* SrBe4O5 (010) surface (space group P21/c, monoclinic): ML-r2SCAN+U+rVV10 ionization potential 5.5 eV
* SiO2 (10-10) [P3221] on a Li3P (0001) [P63/mmc] substrate: ML-r2SCAN+rVV10 (remark: this method failed a lab check) work of interfacial separation 2.3 J/m²
* Ca8SiSbPd2Pt4 (space group C2/m): ML-r2SCAN+rVV10 bulk modulus 61 GPa
* bilayer PdTeGe2: ML-r2SCAN+rVV10 (remark: this method failed a lab check) interlayer separation energy 0.48 J/m²